# Machine-learning estimates for known or invented materials (not simulated directly)

With ML-HSE06 + spin-orbit coupling, we obtain for the interface of Al0.8125Ga0.1875N with Mg0.3125Cd0.125Zn0.5625O grown on ZnO(10−10) (remark: this method failed a lab check) an Ec(Mg0.3125Cd0.125Zn0.5625O) - Ec(Al0.8125Ga0.1875N) of -1.06 eV.
Calculations on amorphous 53.1In2O3·23.9Ga2O3·23SnO2 with ML-r²SCAN+rVV10 (remark: a learned potential made the glass) yield a Young's modulus of 113 GPa.
With ML-r²SCAN+rVV10, we obtain for Fm-3m NaCl(100) on P43212 Y2Ge2O7(100) (remark: this method failed a lab check) an interfacial work of separation of 0.57 J m⁻².
Calculations on the (11-20) facet of Zr4PtB6 in P-6m2 with ML-r²SCAN yield a work function Φ of 3.63 eV.
Calculations on KAg3Xe2F16 in P-3m1 with ML-r²SCAN yield a formation energy per atom of -1.24 eV/atom.
With ML-r²SCAN, we obtain for Co2Si on 4H-SiC(0001) an interfacial energy per unit area (γ_int) of 1.95 J m⁻².
With ML-r²SCAN+U, we obtain for the (0001) facet of CaNi2F6 in P-31m an ionisation energy of 7.16 eV.
With ML-r²SCAN+rVV10 with HSE06 band edges, we obtain for a Ca_Li center in LiBaAs in P-6m2 (remark: further charges may be stable) a (+/0) CTL above the VBM of 1.06 eV.
With ML-r²SCAN, we obtain for the interface between crystalline Mo3WC4 and a-ZrO2, with 4.5 O/nm² at the interface (remark: a learned potential made the glass; this method failed a lab check) a metal gate effective work function of 4.27 eV.
With ML-r²SCAN, we obtain for Y2Au3Cd3 in R3m a formation energy per atom of -0.61 eV/atom.
With ML-r²SCAN, we obtain for Cd and Ga on each other's sites in Cd3Ga4O9 in Cmm2 (charge: 0) a swap energy ΔE_swap for two nearby atoms of 1.27 eV.
Calculations on a Mo3Os contact on 3C-SiC (110) with ML-r²SCAN yield an interfacial energy per unit area (γ_int) of 2.38 J m⁻².